# A fitted model's guesses for materials that may not exist

With ML-r2SCAN, we obtain for Au6Cu2Al9Ta22 (C2/m, no. 12) a magnon bandwidth of 173 meV. With ML-r2SCAN, we obtain for In3Mg2Li3 (P-4m2, no. 115) a states at the Fermi level of 0.26 per eV per atom. Calculations on ScAgCaSe3 (P2_1/m, no. 11) with ML-r2SCAN yield a mean longitudinal polar phonon of 28 meV. With ML-r²SCAN shifted to the HSE06 gap, we obtain for ZnPdPt2O6 (Cmmm) an efficiency of an ideal solar cell 0.5 μm thick by direct absorption of 12 %. With ML-r²SCAN with HSE06's shift, we obtain for amorphous In55Sn25Ga20 oxide (remark: a learned potential made the glass; this method failed a lab check) a refractive index at 633 nm of 2.08. Calculations on Zn2Cu3AuAl4 (P-4m2) with ML-r2SCAN yield a reflectance (dip in reflectance) of 63 %. Calculations on GaCd2AgTe4 (P2_1/c, no. 14) with ML-r²SCAN+rVV10 and r²SCAN yield an electron polaron mass of 0.10 m_e. With ML-r2SCAN, we obtain for VLiCl5 (P-1, no. 2) a cohesive energy of 3.4 eV/atom. Calculations on TbP2 (Cmce) with ML-r²SCAN+rVV10 (remark: probably metallic, and in good metals electrons carry most of the heat) yield a minimum lattice thermal conductivity of 0.8 W/(m K). With ML-r2SCAN, we obtain for ZnPdDy (C2/m, no. 12) a density of 10 g/cm³. Calculations on Mg2U2C3 (C2/m, no. 12) with ML-r2SCAN yield a density of 8.5 g/cm³. Calculations on K2LaInBr6 (P21/c) with ML-HSE06 yield an estimated least direct gap of 3.9 eV. Calculations on Ni21Al4Sc2O30 (P1, no. 1) with ML-r²SCAN+U yield an estimated gap slope with log volume of -0.6 eV. Calculations on BaSrGd4Sc2O11 (P-1) (at 300 K) with ML-r2SCAN yield a median lifetime (heat carriers) of 9 ps. With ML-r2SCAN, we obtain for Fe9Ga2TmTe11 (I4mm, no. 107) a Debye temperature of 206 K. With ML-HSE06, we obtain for Cd2(SO4)(OH)2 (C2/c) a reflectance below the gap of 0.063.